Machine-learning estimates, not calculations

WB (001) (I41/amd) on Pt2Si (101) (I4/mmm) by estimated r2SCAN+rVV10 => work of separation 2.79 J/m²
TiAl3 (101) (I4/mmm) on Sm2O2S (01-11) (P-3m1) by estimated r2SCAN+rVV10 (remark: this method failed a lab check: work of separation) => work of separation 1.49 J/m²
ZnS (110) (F-43m) on BaSnF6 (11-20) (R-3) by estimated r2SCAN+rVV10 => work of separation 0.26 J/m²
Be (0001) (P63/mmc) on PaAs2 (001) (P4/nmm) by estimated r2SCAN+rVV10 => work of separation 1.61 J/m²
In (101) (I4/mmm) on SmRh (110) (Pm-3m) by estimated r2SCAN+rVV10 => work of separation 1.94 J/m²
LuPd (110) (Pm-3m) on Ti2AlN (10-10) (P63/mmc) by estimated r2SCAN+rVV10 => work of separation 1.89 J/m²
K (110) (Im-3m) on NiTe2 (0001) (P-3m1) by estimated r2SCAN+rVV10 => work of separation 0.82 J/m²
WC (10-10) (P-6m2) on YCu5 (11-21) (P6/mmm) by estimated r2SCAN+rVV10 => work of separation 3.95 J/m²
Hf (0001) in contact with Na2O (110) (antifluorite structure) by estimated r2SCAN+rVV10 (remark: this method failed a lab check: a work of adhesion's change between two substrates) => work of separation 1.98 J/m²
Ru (0001) in contact with CoSi (001) (FeSi structure) by estimated r2SCAN+rVV10 (remark: this method has passed no lab check, and failed one on pairs that react) => work of separation 4.36 J/m²
Pb (111) in contact with Ti-terminated Ti3AlC2 (0001) (312 MAX structure) by estimated r2SCAN+rVV10 (remark: this method has passed no lab check, and failed one on pairs that react) => work of separation 2.69 J/m²
RuAl (100) (Pm-3m) on Nb3Te (110) (Pm-3n) by estimated r2SCAN+rVV10 => work of separation 6.32 J/m²